Estimated by a model fitted to DFT

At the ML-estimated hybrid DFT (HSE06) level, Y on Zr's site next to interstitial K in monoclinic ZrO2 (P21/c) shows an association energy (energy released on pairing) for Fermi level at the host's own trapped hole's level of 0.07 eV.

According to estimated hybrid DFT (HSE06), O on S's site next to Ti on W's site in 2H-WS2 (P63/mmc) (remark: shallow levels aren't counted) has a transition level ε(-/0) measured down from the CBM of 1.31 eV.

At the ML-predicted hybrid DFT (HSE06) level, a pair made of N incorporated on the O sublattice and the Si vacancy (NO–VSi) in quartz (SiO₂) (P3₂21) (remark: shallow levels aren't counted) shows a transition level ε(3-/-) measured from the VBM of 5.39 eV.

At the ML-estimated hybrid DFT (HSE06) level, a pair made of Be incorporated on the Ti sublattice and Fe incorporated on the Ti sublattice (BeTi–FeTi) in rutile TiO₂ (P4₂/mnm) (remark: shallow levels aren't counted) shows a transition level ε(3-/2-) measured from the VBM of 1.13 eV.

According to ML-hybrid DFT (HSE06), a pair made of Cl incorporated on the C sublattice and Be in an interstitial position (Cl_C–Beᵢ) in zinc-blende SiC has an association energy (energy released on pairing) for Cl_C• + Beᵢ•• + e⁻ → (Cl_C-Beᵢ)•• of 0.7 eV.

According to ML-hybrid DFT (HSE06), Hf on La's site next to interstitial Cl in hexagonal La2O3 (P-3m1) has an association energy (energy released on pairing) for Hf_La• + Clᵢ′ → (Hf_La-Clᵢ)× of 0.75 eV.

At the ML-estimated hybrid DFT (HSE06) level, the Ge–vacancy pair (GeC–VC) in diamond (C) shows an association energy (energy released on pairing) for neutral defects of 6.32 eV.

According to surrogate hybrid DFT (HSE06), a pair made of H in an interstitial position and vanadium in an interstitial position in zincite (ZnO) has an association energy (energy released on pairing) for Hᵢ• + vanadiumᵢ• → (Hᵢ-vanadiumᵢ)•• of -0.21 eV.

According to estimated hybrid DFT (HSE06), interstitial Be next to interstitial Si in Si2N2O (Cmc21) has an association energy (energy released on pairing) for Beᵢ•• + Siᵢ•• → (Beᵢ-Siᵢ)•••• of -2.32 eV.

At the ML-hybrid DFT (HSE06) level, Ag on In's site next to C on As's site in CuAu-I ordered InGaAs2 (P-4m2) (an ordered alloy) shows an association energy (energy released on pairing) for Ag_In′ + C_As′ → (Ag_In-C_As)′′ of -0.38 eV.

According to surrogate hybrid DFT (HSE06), vacancy-assisted diffusion of substitutional Fe on Ge sites in rutile GeO₂ (neutral) has a migration barrier of 3 eV.

According to ML-estimated hybrid DFT (HSE06), Feᵢ migration in ordered crystalline InGaZnO₄ (+1 charge state) has a migration barrier of 0.35 eV.

At the ML-estimated hybrid DFT (HSE06) level, Zr on Y's site next to interstitial vanadium (V, which isn't a vacancy) in cubic Y2O3 (Ia-3) (remark: shallow levels aren't counted) shows a transition level ε(3+/4+) measured from the VBM of 2.06 eV.

At the ML-estimated DFT (r2SCAN) level, vacancy-assisted diffusion of substitutional As on W sites in bcc W shows a migration barrier of 2.08 eV.

According to ML-estimated hybrid DFT (HSE06), Ca on Al's site next to Re on Al's site in wurtzite AlN (P63mc) has an association energy (energy released on pairing) for Fermi energy at the conduction band edge of -0.31 eV.

At the surrogate hybrid DFT (HSE06) level, a pair made of Mg incorporated on the Ga sublattice and H in an interstitial position (Mg_Ga–Hᵢ) in GaSb-I shows an association energy (energy released on pairing) for Mg_Ga′ + Hᵢ• → (Mg_Ga-Hᵢ)× of 0.5 eV.